Machine-learning estimates, not calculations

{"formula": "ZnTe", "sg": "F-43m", "case": "Au migration by the interstitial mechanism, zinc-blende, charge -1", "xc": "surrogate HSE06", "hopping barrier for long-range diffusion [eV]": 0.81}
{"formula": "Y3Al5O12", "case": "+2 state of S_O + V_O complex, garnet", "xc": "estimated r2SCAN", "energy barrier for diffusion (excluding formation) [eV]": 1.84}
{"formula": "diamond", "case": "arsenic on the carbon site paired with fluorine substituting for carbon", "xc": "ML-predicted HSE06", "remark": "shallow levels aren't counted", "transition level above valence band (+2/+1) [eV]": 0.69}
{"formula": "polar orthorhombic HfO2", "case": "Fe_i(+3)", "xc": "surrogate r2SCAN", "energy barrier for diffusion (excluding formation) [eV]": 2.71}
{"formula": "TiSi2", "sg": "Fddd", "case": "Nb_Si bound to a nearest-neighbour Si vacancy, C54", "xc": "surrogate r2SCAN", "kinetic barrier to long-range diffusion [eV]": 1.59}
{"formula": "rutile TiO2", "case": "vacant O site next to a single Sn atom replacing Ti", "xc": "ML-predicted HSE06", "energy lowering upon pairing, Sn_Ti(0) + v_O(+2) → Sn_Ti–v_O(+2) [eV]": 0.02}
{"formula": "cubic AlAs", "case": "N atom occupying an As site next to interstitial F", "xc": "estimated HSE06", "binding energy for all-neutral constituents [eV]": 0.52}
{"formula": "rutile GeO2", "case": "nearest-neighbor pair of a H atom at an interstitial site and Se substituting for O", "xc": "estimated HSE06", "remark": "shallow levels aren't counted", "transition level above valence band (+3/+2) [eV]": 0.48}
{"formula": "cubic BN", "case": "1NN complex of an interstitial H atom with the Co_i defect", "xc": "surrogate HSE06", "remark": "shallow levels aren't counted", "+2/+1 thermodynamic level (from VBM) [eV]": 2.58}
{"formula": "bromellite (BeO)", "case": "nearest-neighbor pair of interstitial chlorine and a potassium atom occupying a beryllium site", "xc": "surrogate HSE06", "binding energy (positive if they attract) (Fermi level at mid-gap) [eV]": 1.78}
{"formula": "zircon, ZrSiO4", "case": "C_O–V_O pair carrying total charge 0", "xc": "ML-predicted r2SCAN", "migration barrier [eV]": 2.22}
{"formula": "rock-salt MgO", "case": "Ag interstitial carrying total charge +2", "xc": "estimated r2SCAN", "kinetic barrier to long-range diffusion [eV]": 0.96}
{"formula": "monoclinic ZrO2", "case": "first-neighbour pair formed by Ta at a site normally held by Zr and Zn substituting for Zr", "xc": "ML-estimated HSE06", "binding energy of the pair in charge state +2 [eV]": 0.03}
{"formula": "Si", "case": "0 state of W atom at an interstitial site, diamond-cubic", "xc": "ML-HSE06", "migration barrier [eV]": 2.03}
{"formula": "bixbyite In2O3", "case": "Zr occupying one In site as a nearest neighbour of C substituting for In", "xc": "ML-HSE06", "remark": "shallow levels aren't counted", "+2/+1 level, VBM-referenced [eV]": 2.59}
{"formula": "Cu2O", "case": "Ge interstitial in the +4 charge state, cuprite", "xc": "surrogate r2SCAN", "migration barrier [eV]": 0.93}
{"formula": "wurtzite AlN", "case": "substitutional S on the N site with the Ta_Al substitutional defect as its nearest neighbour", "xc": "estimated HSE06", "neutral complex dissociation energy [eV]": 1.1}
{"formula": "β-Si3N4", "case": "Zr_Si-O_i complex", "xc": "ML-predicted HSE06", "binding energy of the neutral pair [eV]": 0.95}
{"formula": "cubic Y2O3", "case": "Mg occupying one Y site directly beside Nb occupying one Y site", "xc": "ML-HSE06", "complex binding energy, Mg_Y(-1) + Nb_Y(+1) → Mg_Y–Nb_Y(0) [eV]": 0.45}
{"formula": "4H-SiC", "case": "Sr_Si bound to a nearest-neighbour Si vacancy, q = -4", "xc": "estimated r2SCAN", "migration enthalpy [eV]": 3.93}
{"formula": "BAs", "sg": "F-43m", "case": "H_i with charge -1, zinc-blende", "xc": "ML-predicted r2SCAN", "migration enthalpy [eV]": 1}
{"formula": "MoS2", "sg": "P63/mmc", "case": "O_i(-2), bulk 2H", "xc": "ML-HSE06", "rate-limiting migration barrier [eV]": 1.65}
{"formula": "alpha-quartz SiO2", "sg": "P3221", "case": "nearest-neighbor pair of a Fe_i interstitial and a zirconium atom occupying a silicon site", "xc": "estimated HSE06", "energy lowering upon pairing, Zr_Si(-1) + Fe_i(0) → Zr_Si–Fe_i(-1) [eV]": 0.6}
{"formula": "SiGe, ordered as zinc blende (the real alloy is random)", "case": "Al interstitial in charge state +3", "xc": "ML-HSE06", "hopping barrier for long-range diffusion [eV]": 1.25}
{"formula": "HfZrO4", "sg": "Pc", "case": "Fe on Hf's site next to La on Hf's site, an ordered alloy", "xc": "estimated HSE06", "binding energy (positive if they attract) (Fe_Hf(-4) + La_Hf(-1) → Fe_Hf–La_Hf(-5)) [eV]": -0.25}
{"formula": "zinc-blende ZnS", "case": "Sc_int with charge +3", "xc": "estimated HSE06", "migration barrier [eV]": 1.47}
{"formula": "rhombohedral LaAlO3", "case": "germanium replacing an aluminum atom paired with germanium in place of one lanthanum atom", "xc": "surrogate HSE06", "remark": "shallow levels aren't counted", "transition level for -2/-3 relative to the VBM [eV]": 5.15}
{"formula": "β-Ga2O3", "case": "nearest-neighbor pair of interstitial Mn and substitutional Zr on the Ga sublattice", "xc": "ML-predicted HSE06", "neutral-state association energy [eV]": 0.04}
{"formula": "theta-Al2O3", "sg": "C2/m", "case": "nearest-neighbour pair of an interstitial Na atom and a single Mg atom replacing Al", "xc": "surrogate HSE06", "binding energy at E_F = mid-gap [eV]": 0.76}
{"formula": "SnO2", "case": "Cd_int [+2], rutile", "xc": "surrogate r2SCAN", "migration barrier [eV]": 0.15}
{"formula": "hafnon, HfSiO4", "case": "C on Hf's site next to Nb on Hf's site", "xc": "ML-HSE06", "pair binding energy at total charge -2 [eV]": 0.86}
{"formula": "germanium", "case": "substitutional As on the Ge sublattice next to a Mn_i interstitial", "xc": "ML-estimated HSE06", "binding energy when E_F lies at the valence band's top [eV]": -0.41}